Machine-learning estimates, not calculations

crystal, method, remark, work of separation [J/m²]
P63/mmc Re(10-10) on R-3m RbLaS2(0001), ML-predicted r2SCAN+rVV10, this method failed a lab check: work of separation, 0.35
Pm-3m Ti3AlC(100) on Ccce AuSn4(010), ML-predicted r2SCAN+rVV10, -, 2.31
indium monoselenide (0001) (P63/mmc) covered by calcium metaantimonate (10-11), ML-predicted r2SCAN+rVV10, -, 0.3
magnesium bismuthate (101) covered by indium borate (10-11), ML-predicted r2SCAN+rVV10, -, 1.03
neodymium oxide (01-11) covered by MnGa(001), ML-predicted r2SCAN+rVV10, this method failed a lab check: work of separation, 1.38
I4/mmm WSi2(110) on Pnma InSbS3(001), ML-predicted r2SCAN+rVV10, this method failed a lab check: work of separation, 1.01
tin telluride (111) covered by palladium ditelluride (0001), ML-predicted r2SCAN+rVV10, this method failed a lab check: work of separation, 0.41
Immm Ti3B4(001) on Fddd BaAu2P4(001), ML-predicted r2SCAN+rVV10, this method failed a lab check: work of separation, 2.69